Within ML-r²SCAN with HSE06's shift, amorphous SiHfAlOx (Si:Hf:Al = 38:35:27) (remark: a learned potential made the glass; this method failed a lab check) is found to have an estimated Tauc gap of 6.03 eV.
Within ML-r²SCAN with HSE06's shift, amorphous Al–As–Te (16 at.% Al, 38 at.% As and 46 at.% Te) (remark: a learned potential made the glass; this method failed a lab check) is found to have an estimated Tauc gap of 0.89 eV.